Surrogate-model predictions

ML-estimated hybrid DFT (HSE06) run on diamond cubic silicon, pair made of a substitutional carbon impurity and vanadium in an interstitial position (remark: shallow levels aren't counted) finished: transition level above valence band (+2/+1) = 0.32 eV